Surrogate-model predictions

formula, space group, case, functional, remark, result
InGaZnO₄, P2/m, "N-Ca pair (N_O–Ca_Zn), ordered alloy phase", ML-DFT-HSE06, shallow levels aren't counted, trap level Et − Ev (2+/0) 1.06 eV
beta-Si₃N₄, P6₃/m, C-Na pair (Cᵢ–Na_Si), ML-predicted DFT-HSE06, -, E_bind for Fermi level in the middle of the gap (energy released on pairing) 2.19 eV
ordered Hf₀.₅Zr₀.₅O₂, Pc, "Al interstitial migration, ordered ferroelectric, charge state +1", ML-DFT-r2SCAN, -, migration barrier 2.02 eV
zinc blende ZnTe, -, Li-Co pair (Liᵢ–Coᵢ), surrogate DFT-HSE06, -, E_bind for Fermi level at the conduction band minimum (energy released on pairing) 0.51 eV
alpha-Al2O3, R-3c, Cu on Al's site next to Nb on Al's site, estimated DFT-HSE06, -, E_bind for Cu_Al²⁻ + Nb_Al⁰ → (Cu_Al–Nb_Al)²⁻ (energy released on pairing) 0.34 eV
wurtzite AlN, P6₃mc, Ti-As pair (Ti_Al–As_N), surrogate DFT-HSE06, -, E_bind for neutral pair from neutral constituents (energy released on pairing) 0.49 eV
Ge-I, -, Zn-Ga pair (Zn_Ge–Ga_Ge), estimated DFT-HSE06, shallow levels aren't counted, trap level Et − Ev (-/2-) 0.27 eV
diamond cubic Si, Fd-3m, Al-Ag pair (Al_Si–Ag_Si), estimated DFT-HSE06, -, E_bind for Ag_Si⁰ + Al_Si⁻ → (Ag_Si–Al_Si)⁻ (energy released on pairing) 0.75 eV
monoclinic HfO₂, -, Cu-vacancy pair (Cuᵢ–V_Hf), ML-estimated DFT-HSE06, -, E_bind for neutral pair from neutral constituents (energy released on pairing) 6.87 eV
wurtzite GaN, P63mc, O on N's site next to interstitial Ga, ML-DFT-HSE06, -, E_bind for O_N⁺ + Gaᵢ⁺ + 2 e⁻ → (O_N–Gaᵢ)⁰ (energy released on pairing) 0.82 eV
Y₂O₃, Ia-3, "B interstitial migration, bixbyite, charge state +3", ML-predicted DFT-r2SCAN, -, migration barrier 2 eV
3C-SiC, F-43m, Fe-Be pair (Fe_C–Be_Si), ML-DFT-HSE06, shallow levels aren't counted, trap level Et − Ev (+/0) 0.43 eV